Calculated results with some random noise added

Si2N2O in Cmc21, substitutional B on the Si site and C at a site normally held by N on neighbouring sites by approximate HSE06 (remark: B_Si–C_N(+2) has rearranged away from the named sites; the host may rearrange around B_Si–C_N(+2); B_Si–C_N can rearrange into a lower defect) → ε(+2/0) referenced to the valence band edge 1.25 eV
4H-SiC in P63mc, substitutional Cl on the C site as a nearest neighbour of a single C interstitial by approximate HSE06 (remark: Cl_C–C_i(+1) has rearranged away from the named sites; Cl_C–C_i(0) has rearranged away from the named sites) → transition level above valence band (+1/0) 2.94 eV
hafnon (HfSiO4), Hf vacancy by approximate HSE06 (remark: the host may rearrange around v_Hf(+1)) → +1/0 charge-state transition energy above the VBM 0.9 eV
sapphire (Al2O3), complex of one N atom in place of a host O atom and the V_O defect at nearest-neighbour separation by approximate HSE06 (remark: at or just beyond a band edge in HSE06) → ε(-1/-3) above the valence band maximum 7.95 eV
zinc-blende ZnSe, V_Se defect directly beside Cl substituting for Se by approximate HSE06 (remark: the host may rearrange around Cl_Se–v_Se(+1)) → +3/+1 thermodynamic level (from VBM) 0.89 eV
monoclinic ZrO2, Ga on Zr's site next to Ti on Zr's site by approximate HSE06 → 0/-1 level relative to the VBM 0.9 eV
zinc-blende InP, Se on P's site next to a vacancy of P by approximate HSE06 (remark: the host may rearrange around Se_P–v_P(0)) → ε(+2/0) − E_V 1.2 eV
monoclinic HfO2, 1NN complex of the O vacancy with the Sr-on-Hf substitution by approximate HSE06 (remark: at or just beyond a band edge in HSE06) → transition level above valence band (-2/-3) 5.6 eV
cubic Sc2O3, vacancy of Sc next to interstitial H by approximate HSE06 → transition level above valence band (0/-2) 1.32 eV
hexagonal GaN, Ge occupying one Ga site next to O on the N sublattice by approximate HSE06 → location of ε(+2/0) above the valence band edge 2.9 eV
cubic BAs in F-43m, complex of an As_B substitution and As substituting for B by approximate HSE06 → +1/0 thermodynamic level (from VBM) 1.24 eV
bixbyite In2O3 in Ia-3, H at an interstitial site and C substituting for O on neighbouring sites by approximate HSE06 → +1/-1 thermodynamic level (from VBM) 2.55 eV
diamond-cubic Ge in Fd-3m, S at a site normally held by Ge directly beside a single Ga atom replacing Ge by approximate HSE06 → +1/0 level, VBM-referenced 0.13 eV
InGaZnO4 in P2/m, F on O's site next to Sn on Ga's site, an ordered alloy by approximate HSE06 → +2/0 level, VBM-referenced 3.05 eV
α-quartz SiO2 in P3221, interstitial O next to interstitial O by approximate HSE06 → transition level for 0/-1 relative to the VBM 4.11 eV
wurtzite AlN, N vacancy and B on the Al sublattice on neighbouring sites by approximate HSE06 (remark: B_Al–v_N can rearrange into a lower defect) → ε(0/-1) above the valence band maximum 4.6 eV
diamond cubic Si, C on Si's site next to interstitial N by approximate HSE06 → transition level above valence band (0/-1) 1.07 eV
bulk hexagonal BN, B on N's site next to B on N's site by approximate HSE06 → -1/-2 level, VBM-referenced 5.72 eV
HfZrO4 in Pc, first-neighbour pair formed by the Al-on-Hf substitution and a vacant O site, an ordered alloy by approximate HSE06 → transition level above valence band (+2/+1) 0.91 eV
diamond, Mg on C's site by approximate HSE06 → E(0/-1) − E_VBM 2.13 eV
zinc-blende GaAs, complex of silicon on the gallium site and interstitial hydrogen by approximate HSE06 → +2/0 ionization level above the VBM -0.04 eV
zinc-blende ZnS, Na on Zn's site next to a vacancy of Zn by approximate HSE06 (remark: Na_Zn–v_Zn can rearrange into a lower defect) → position of the -1/-3 level above the VBM 1.51 eV
β-Ga2O3, Fe on the Ga site next to N in place of one O atom by approximate HSE06 (remark: the host may rearrange around Fe_Ga–N_O(+5); Fe_Ga–N_O(+5) may not be converged; the host may rearrange around Fe_Ga–N_O(+4); Fe_Ga–N_O(+4) may not be converged) → (+5/+4) level measured from the valence band maximum 0.66 eV
ZrSiO4 in I41/amd, nearest-neighbour pair of one La atom in place of a host Zr atom and N on the O sublattice by approximate HSE06 → position of the 0/-1 level above the VBM 1.47 eV